Neural-network predictions for possibly hypothetical materials (not calculations)

When PdY3N(021) surface (space group #63) is calculated with ML-DFT-r2SCAN, the adsorption energy of H by r2SCAN is -1.19 eV.